Machine-learned estimates follow: all values approximate what the named method would give, and none is a calculation or measurement. Some random noise has been added.

When the Ag(001)/HfSi(111) (FeB structure) interface with 2.1 atoms of S per square nanometre (remark: not checked against measurements) is treated with ML-predicted r2SCAN, the work of separation (relaxed separated slabs minus the joined interface, per unit area, with the impurity on its preferred side) is 1.4 J/m².
At the ML-predicted r2SCAN+rVV10 level, the interfacial work of separation (both surfaces relaxed, impurity retained by the one that binds it more strongly) for an interface holding 0.67 ML of C between Mo(110) and matlockite-type LaOCl(001) (remark: this method failed a lab check: a work of adhesion's change between two substrates) is about 0.4 J/m².
If you need the relaxed separation energy per unit area for Au(001) in contact with LiYF4(112) (scheelite structure) across an interface containing 1.1e15 atoms/cm² of B (remark: this method failed a lab check: a work of adhesion's change between two substrates), ML-predicted r2SCAN+rVV10 gives about 0.4 J/m2.
The work of separation obtained with ML-predicted r2SCAN+rVV10 for a layer of Ir(001) on a substrate of ruthenium diboride-type RuB2(110) with 4.6 atoms/nm² of Cl sandwiched between them (remark: this method has passed no lab check, and failed one on pairs that react) is about 1.0 J/m2.
The entry for Ag(111) on Sr2TiO4(001) (K2NiF4 structure) with a sheet density of 1.3e15 S atoms per cm² trapped beneath the film (remark: not checked against measurements) records the ML-predicted r2SCAN work of separation after relaxation as about 0.7 J/m².
In ML-predicted r2SCAN, the relaxed work of separation associated with the NiAl(110)-on-anti-rutile-type Ti2N(110) interface carrying H at a coverage of 1/4 ML (remark: not checked against measurements) is 1.64 J/m².
For reference, the ML-predicted r2SCAN+rVV10 relaxed adhesion energy (work per area to split the interface, minimized over which surface keeps the impurity) for NiAl(110) bonded to Al-ended Ti2AlC(0001) (211 MAX structure) with a sheet density of 4.5e14 C atoms per cm² in between (remark: this method has passed no lab check, and failed one on pairs that react) is about 2.62 J/m2.
Method: ML-predicted r2SCAN+rVV10; property: relaxed film-substrate work of separation; structure: the TiN(001)/FeB-type TiB(210) junction incorporating H at 0.61 monolayer coverage (remark: this method has passed no lab check, and failed one on pairs that react); value: about 0.4 J/m².
The relaxed adhesion energy (work per area to split the interface, minimized over which surface keeps the impurity) for the Sn(100)/Al2O3(0001) (corundum structure) junction incorporating 1.4e15 atoms/cm² of F (remark: this method failed a lab check: a work of adhesion's change between two substrates), according to ML-predicted r2SCAN+rVV10, is about 1.4 J/m2.
For the work of separation (relaxed separated slabs minus the joined interface, per unit area, with the impurity on its preferred side) for CoSi(001) (FeSi structure) covered first with N at a coverage of 1.25 ML and then with Sb(0001) (remark: this method has passed no lab check, and failed one on pairs that react), the ML-predicted r2SCAN+rVV10 value is 0.4 J/m2.
Method: ML-predicted r2SCAN+rVV10; property: interfacial work of separation (both surfaces relaxed, impurity retained by the one that binds it more strongly); structure: the interface between Sb(0001) and S-ended 211 MAX-type Ti2SC(0001) containing 5.7e14 atoms/cm² of H (remark: this method has passed no lab check, and failed one on pairs that react); value: 0.4 J/m2.
The ML-predicted r2SCAN+rVV10 value of the relaxed adhesion energy (work per area to split the interface, minimized over which surface keeps the impurity) for Pd(001) on M′-fergusonite-type YTaO4(010) with 10.2 atoms of F per square nanometre between them (remark: this method failed a lab check: a work of adhesion's change between two substrates) is 0.9 J/m².
We consider the Ca(001)/ReB2(11-20) (rhenium diboride structure) interface after the addition of an amount of Si equivalent to 0.88 ML (remark: not checked against measurements), for which the ML-predicted r2SCAN relaxed separation energy per unit area is 2.2 J/m2.
Result for Ir(111) bonded to Ta2C(0001) (anti-CdI2 structure) with 3.4 C atoms per square nanometre in between (remark: not checked against measurements), ML-predicted r2SCAN level, relaxed work of adhesion: about 5.09 J/m2.
Note on MnP-type PtSi(011) coated with Rh(111), with Cl at a coverage of 0.38 ML at the boundary (remark: this method has passed no lab check, and failed one on pairs that react): relaxed work of separation (impurity left on the energetically preferred surface) with ML-predicted r2SCAN+rVV10 is 1.0 J/m2.
